Approximate values from a learned model:

When the AlxGa1−xSb (x = 0.1875)/ZnS1−xTex (x = 0.625) heterojunction on a (001) GaSb substrate is calculated with ML-HSE06 + spin-orbit coupling (remark: this method failed a lab check), the electron barrier from the first layer into the second is -0.05 eV.
We ran ML-HSE06 + spin-orbit coupling on the AlxGa1−xSb (x = 0.5)/GaAs1−xSbx (x = 0.6875) heterojunction on a (001) InAs0.6875Sb0.3125 substrate (remark: this method failed a lab check) and found that its electron barrier from the first layer into the second is -0.75 eV.
When the AlxGa1−xN (x = 0.6875)/InxGa1−xN (x = 0.25) heterojunction on a (10−10) GaN substrate is calculated with ML-HSE06 + spin-orbit coupling (remark: this method failed a lab check), the electron barrier from the first layer into the second is -1.28 eV.
We ran ML-HSE06 + spin-orbit coupling on Ge0.875Sn0.125/Si0.25Ge0.75 on Ge(110) (remark: this method failed a lab check) and found that its electron barrier from the first layer into the second is 0.16 eV.
When the In0.625Al0.375As0.8125P0.1875/GaAs1−xSbx (x = 0.125) heterojunction on a (110) In0.25Ga0.75P substrate is calculated with ML-HSE06 + spin-orbit coupling (remark: this method failed a lab check), the electron barrier from the first layer into the second is 0.25 eV.
When AlP/GaAs0.125P0.875 on In0.125Al0.875As(001) is calculated with ML-HSE06 + spin-orbit coupling (remark: this method failed a lab check), the electron barrier from the first layer into the second is 0.33 eV.
When the In0.3125Ga0.6875As0.4375Sb0.5625/InxGa1−xAs (x = 0.5625) heterojunction on a (001) InP0.9375Sb0.0625 substrate is calculated with ML-HSE06 + spin-orbit coupling (remark: this method failed a lab check), the electron barrier from the first layer into the second is -0.38 eV.
We ran ML-HSE06 + spin-orbit coupling on the In0.3125Ga0.6875As0.75P0.25/InxGa1−xP (x = 0.75) heterojunction on a (001) Al0.5625Ga0.4375P substrate (remark: this method failed a lab check) and found that its electron barrier from the first layer into the second is -0.03 eV.